Estimates, from a fitted model

# ML-estimated heat conductivity [W/(m K)]; ML-estimated Hill shear modulus [GPa]; ML-estimated highest phonon frequency [cm⁻¹]; ML-estimated Debye temperature [K]; ML-estimated linear thermal expansivity [10⁻⁶ K⁻¹]
La3Al5O12 | 6.8 79 880 576 7.9
Zr0.97DyAsO0.03 | 9.4 52 230 278 10.5
Rb2Hf2PdSe6 | 0.73 14.4 260 159 19.7
RuAs0.56Sb1.44 | 9.3 87 280 376 8.8
RuAs2O7 | 7.6 41.2 910 398 8.5
PrBiO3 | 1.27 39.0 590 277 12.1
MgAsSe3 | 1.87 18.3 330 211 13.7
Ga4NiSi3 | 32.7 49.2 350 380 12.7
Ta2PdO6 | 7.0 81 880 426 4.2
Eu3Ru5O12 | 4.93 68 670 414 7.4
Gd2Er2Lu2Ge6O21 | 2.88 54 890 402 3.9
KBiSeO | 0.89 19.4 480 190 21.4
SrMg(SiO3)2 | 4.24 67 1100 592 9.8
Si0.95Ir0.05Cl4 | 1.34 4.27 640 160 28.7
YbCd2P2 | 3.32 36.3 260 261 12.6
Mg2Ge0.15Si0.85 | 4.33 47.6 290 559 13.3